Estimates, from a fitted model

Columns: ML-estimated average volume per atom [Å^3]; ML-estimated thermal conductivity [W/(m K)]; ML-estimated bulk modulus [GPa]
ScHfN2 | 11.41 68 237
Li$_2$Zn$_2$Se$_3$ | 20.6 2.76 47.6
Eu$_5$Bi$_5$Cd$_2$F (space group Cmcm) | 30.6 0.88 39.8
Er$_{0.5}$ZrAlFe$_{0.5}$ (space group P$\bar{6}$2m) | 19.36 5.3 98
Fe0.7Co0.3AlF6 | 11.76 4.03 34.3
Li2SnHgTe4 | 31.4 1.12 27.8
Na$_2$CrSe$_4$ | 25.8 0.97 20.0
NaPPbO4 | 13.86 1.46 45.6